Machine-learning estimates, not calculations

Within estimated HSE06, a Fe atom at an interstitial site next to a N_i interstitial in cubic Y2O3 (remark: shallow levels aren't counted) is found to have a ε(+3/+2) measured down from the conduction band edge of 4.07 eV.